Within ML-r²SCAN, the (012) surface plane of ordered BaMg₀.₆Zn₀.₄SiO₄ in P1̄ is found to have an ionization potential of 5.4 eV.
Within ML-r²SCAN, the (0001) surface plane of Al₂CoSe₄ in R3̄m is found to have an ionization potential of 4.7 eV.
Within ML-r²SCAN, the (001) surface plane of ZrNa₂Se₃ in P2₁/m is found to have an ionization potential of 3.8 eV.
The (112) surface plane of PuRb₄O₅ in I4 was studied in ML-r²SCAN+U, where its ionization potential equals 2.7 eV.
Within ML-r²SCAN+rVV10, the (001) surface plane of ordered OsTe₁.₅Se₀.₅ in P2₁ is found to have an ionization potential of 4.9 eV.
Within ML-r²SCAN, the (111̄) surface plane of Fr₃In₂Cl₉ in C2/m is found to have an ionization potential of 7.0 eV.
Within ML-r²SCAN, the (001) surface plane of MgNa₂SiSe₄ in I4̄2m is found to have an ionization potential of 4.6 eV.
Within ML-r²SCAN+rVV10, the (112̄0) surface plane of ordered Mg₀.₅Zn₀.₅S in R3m is found to have an ionization potential of 6.5 eV.
The (021) surface plane of Ho₂CaGe₄O₁₂ in Cmme was studied in ML-r²SCAN+rVV10 (remark: 4f levels left out), where its ionization potential equals 6.5 eV.
Within ML-r²SCAN+rVV10, the (100) surface plane of CdK₂Cl₄ in Fd3̄m is found to have an ionization potential of 6.9 eV.
Within ML-r²SCAN, the (100) surface of Rh3N2O2F11 in C2/c is found to have an ionization potential of 7.0 eV.
The (130) surface of Lu4O5 in Cmcm was studied in ML-r²SCAN, where its ionization potential equals 2.6 eV.
The (001) surface of SnO2 in P42/nmc was studied in ML-r²SCAN+rVV10, where its ionization potential equals 8.2 eV.
Within ML-r²SCAN, the (105) surface plane of Pd₃Li₂O₄ in Immm is found to have an ionization potential of 4.5 eV.
Within ML-r²SCAN, the (112̄0) surface plane of AlGaCdAs₂Se in P3m1 is found to have an ionization potential of 5.5 eV.
Within ML-r²SCAN, the (101) surface of Sr2CaSi4B2O14 in I-42m is found to have an ionization potential of 5.4 eV.